Surrogate-model predictions for possibly hypothetical materials (not first-principles results).

ML-r²SCAN gives non-crystalline Ge22Si24Se54 (remark: a learned potential made the glass) a static dielectric constant of 10.
ML-r²SCAN predicts that non-crystalline Al0.51Mg0.42B0.07O0.97N0.213 (remark: a learned potential made the glass) has a static dielectric constant of 9.
ML-r²SCAN gives non-crystalline (HfO2)0.758(Y2O3)0.242 (remark: a learned potential made the glass) a static dielectric constant of 19.
ML-r²SCAN predicts that non-crystalline (SnO2)0.67(SiO2)0.283(Ga2O3)0.047 (remark: a learned potential made the glass) has a static dielectric constant of 11.
ML-r²SCAN predicts that non-crystalline (MgO)0.48(HfO2)0.28(ZrO2)0.24 (remark: a learned potential made the glass) has a static dielectric constant of 17.
ML-r²SCAN predicts that non-crystalline (TiO2)0.917(Ta2O5)0.042(GeO2)0.042 (remark: a learned potential made the glass) has a static dielectric constant of 29.
ML-r²SCAN gives amorphous Al66Si32Y2 oxide (remark: a learned potential made the glass) a static dielectric constant of 7.0.
ML-r²SCAN predicts that amorphous Ge67Si19Mo14 oxide (remark: a learned potential made the glass) has a static dielectric constant of 5.7.
ML-r²SCAN predicts that non-crystalline TaO1.818N0.455 (remark: a learned potential made the glass) has a static dielectric constant of 22.
ML-r²SCAN gives amorphous Si43Mg41B16 oxide (remark: a learned potential made the glass) a static dielectric constant of 6.3.
ML-r²SCAN predicts that amorphous Bi91H9 at 2.199 g/cm³ (remark: a learned potential made the glass) has a static dielectric constant of 28.
ML-r²SCAN gives non-crystalline (Al2O3)0.319(SiO2)0.582(Ta2O5)0.099 (remark: a learned potential made the glass) a static dielectric constant of 6.6.
ML-r²SCAN predicts that amorphous Sn53Al27Ga20 oxide (remark: a learned potential made the glass) has a static dielectric constant of 13.
ML-r²SCAN predicts that non-crystalline (Al2O3)0.299(SiO2)0.442(HfO2)0.26 (remark: a learned potential made the glass) has a static dielectric constant of 8.
ML-r²SCAN predicts that non-crystalline (TiO2)0.67(SiO2)0.33 (remark: a learned potential made the glass) has a static dielectric constant of 14.
ML-r²SCAN predicts that non-crystalline (Ga2O3)0.366(ZnO)0.592(Ta2O5)0.042 (remark: a learned potential made the glass) has a static dielectric constant of 13.
ML-r²SCAN gives non-crystalline B0.59Si0.41O0.853N0.568 (remark: a learned potential made the glass) a static dielectric constant of 4.5.
ML-r²SCAN gives non-crystalline (La2O3)0.424(Nb2O5)0.271(SiO2)0.305 (remark: a learned potential made the glass) a static dielectric constant of 20.
ML-r²SCAN gives amorphous B27P5Se60S8 (remark: a learned potential made the glass) a static dielectric constant of 7.0.
ML-r²SCAN gives non-crystalline (In2O3)0.481(ZnO)0.415(SnO2)0.104 (remark: a learned potential made the glass) a static dielectric constant of 15.
ML-r²SCAN predicts that non-crystalline As26P47Se27 (remark: a learned potential made the glass) has a static dielectric constant of 13.
ML-r²SCAN gives amorphous 80.2SiO2–12Al2O3–7.8B2O3 (mol%) (remark: a learned potential made the glass) a static dielectric constant of 4.2.
ML-r²SCAN gives non-crystalline (SnO2)0.653(SiO2)0.235(HfO2)0.092(In2O3)0.02 (remark: a learned potential made the glass) a static dielectric constant of 12.
ML-r²SCAN gives non-crystalline (Y2O3)0.383(Nb2O5)0.283(TiO2)0.333 (remark: a learned potential made the glass) a static dielectric constant of 23.
ML-r²SCAN gives non-crystalline Ge8Si27Te40Se25 (remark: a learned potential made the glass) a static dielectric constant of 10.
ML-r²SCAN predicts that amorphous Si45B35Li20 oxide (remark: a learned potential made the glass) has a static dielectric constant of 4.6.
ML-r²SCAN gives non-crystalline (HfO2)0.63(Sc2O3)0.288(La2O3)0.082 (remark: a learned potential made the glass) a static dielectric constant of 21.
ML-r²SCAN predicts that non-crystalline (Al2O3)0.464(Ta2O5)0.321(TiO2)0.214 (remark: a learned potential made the glass) has a static dielectric constant of 13.
ML-r²SCAN predicts that non-crystalline (In2O3)0.234(ZnO)0.469(Ta2O5)0.145(SnO2)0.152 (remark: a learned potential made the glass) has a static dielectric constant of 17.
ML-r²SCAN predicts that non-crystalline Al0.36La0.34Hf0.3O1.159N0.327 (remark: a learned potential made the glass) has a static dielectric constant of 19.
ML-r²SCAN predicts that non-crystalline (HfO2)0.974(Lu2O3)0.026 (remark: a learned potential made the glass) has a static dielectric constant of 19.
ML-r²SCAN gives amorphous Y63Sc21Zr9Hf7 oxynitride with 39% N (remark: a learned potential made the glass) a static dielectric constant of 22.